At the ML-r2SCAN level, an ErH2 contact on diamond (110) shows an interface energy per unit area of 3.54 J/m2.
According to ML-r²SCAN+rVV10, double-layer PtF4 (remark: this method failed a lab check) has an interfacial work of separation of 0.307 J/m2.
At the ML-HSE06 level, LaRh2GaP (P4/nmm) shows an estimated bandgap of 0.00 eV.
At the ML-r2SCAN level, the (0001) surface of Sc30BeAl4CBi18 (P-3m1) shows a surface energy per unit area of 0.81 J/m2.
According to ML-r2SCAN, In in Cu at 500 K has a segregation free energy at grain boundaries (ΔF_seg) of -0.56 eV.
According to ML-r²SCAN+rVV10 with HSE06 band edges, 1L GeSe supported on Cu (110) (remark: this method failed a lab check) has a Schottky barrier height for electrons of 0.86 eV.
At the ML-r²SCAN+rVV10 level, a-N51Te49 (mass density 2.982 g cm⁻³) (remark: a learned potential made the glass) shows a Young's modulus (Y) of 81 GPa.
According to ML-r2SCAN, KYGe2S6 (P-1) has an electron effective mass m* of 1.12 m_0.
At the ML-RPBE level, the (113) surface of NbRh4Al5 (P4/mmm) shows an energy of hydrogen adsorption with the revised Perdew–Burke–Ernzerhof (RPBE) functional of -0.66 eV.
According to ML-r²SCAN+rVV10, BaCaGeSe2S2 (C2/m) has a hole mass of 0.85 m_0.
At the ML-r²SCAN with HSE06 band edges level, Cl on O's site in Y2Zn2O5 (Pnma) (in the growth that favours it most) (remark: further charges may be stable) shows a defect formation energy E^f for a mid-gap Fermi level of 0.93 eV.
According to ML-HSE06 + SOC, the junction between Ga0.5In0.5P and MgS, strained to GaAs (110) (remark: this method failed a lab check) has a VBO (In0.5Ga0.5P − MgS) of 2.14 eV.
At the ML-r2SCAN level, WSI (F-43m) (temperature: 300) shows a directionally averaged lattice thermal conductivity κl at 300 K for a monoisotopic composition (Peierls–Boltzmann equation, r2SCAN) of 4.5 W/(m K).
According to ML-r2SCAN, Ir10Au22Be15 (I4/mmm) has a ΔEf of -0.28 eV per atom.
At the ML-HSE06 level, Na3Al4Cu3C9 (P4/mmm) shows an estimated bandgap of 0.16 eV.
At the ML-r²SCAN+rVV10 with HSE06 band edges level, Pm-3m BaNbO3(100) on R-3m Ca2PI(0001) (remark: this method failed a lab check) shows a Schottky barrier height for electrons of 0.18 eV.
According to ML-r2SCAN, a (0001)-oriented surface of Ti2Ge2N (R-3m) has a r²SCAN adsorption energy of OH of -0.18 eV.
At the ML-r2SCAN level, LaCoIr (C2/m) shows an estimated bandgap of 0.00 eV.
At the ML-HSE06 level, a (1 0 2)-oriented surface of K4NaZnNi2F11 (P212121) (from the bulk band edges) shows an ionization potential of 6.98 eV.
At the ML model of a dielectric-dependent hybrid + SOC level, the junction between KSbO3 and BaTiO3, strained to PbSnO3 (001) (remark: this method failed a lab check) shows a CBO (BaTiO3 − KSbO3) of 2.24 eV.
At the ML-r2SCAN level, PuSe2 (Pnma) (remark: without LO-TO splitting) shows a maximum zone-center phonon frequency (no LO-TO splitting) of 201 cm-1.
At the ML-r²SCAN+rVV10 with HSE06 band edges level, Ag (001) on top of ZnAl2O4 (001) shows a Schottky barrier height for electrons of 2.33 eV.
At the ML-r2SCAN level, Y4Al5Au2 (P2/m) shows an unscreened plasma frequency of 3.76 eV.
According to ML-r²SCAN, quasi-harmonic to first order, B2IrRh3 (Pnma) has a r²SCAN orientation-averaged coefficient of linear thermal expansion at 300 K of 7.8 ×10⁻⁶ K⁻¹.
At the ML-DD-RSH-CAM level, oxygen-site fluorine (FO) in cubic ZnO2 (remark: further charges may be stable) shows a trap level Et − Ev (0/−1) of 2.33 eV.
At the ML-r²SCAN with HSE06 band edges level, a WN contact on InGaAs2 (001) (remark: this method failed a lab check) shows a Schottky barrier height for electrons of -0.22 eV.
At the ML-r²SCAN+rVV10 with HSE06 band edges level, tin-site aluminum (AlSn) in chalcopyrite-type ZnSnSb2 (remark: further charges may be stable) shows a trap level Et − Ev (0/−1) of 0.01 eV.
According to ML-r2SCAN, an YIr contact on Si (001), with Ge segregation has an interface energy per unit area of -0.11 J/m2.
According to ML-r2SCAN, a (2 0 -1)-oriented surface of PtGa2Te4 (P21/m) has a r²SCAN adsorption energy of OOH of 4.00 eV.
At the ML-HSE06 level, Mg2PdO4 (Cmmm) shows an estimated bandgap of 3.43 eV.
At the ML-r2SCAN level, a (1 1 1)-oriented surface of PtCu2Y5 (P4/mmm) shows a WF of 3.03 eV.
According to ML-HSE06, Ba2Nb2O7 (Cmc21) (remark: without LO-TO splitting) has a maximum zone-center phonon frequency (no LO-TO splitting) of 871 cm-1.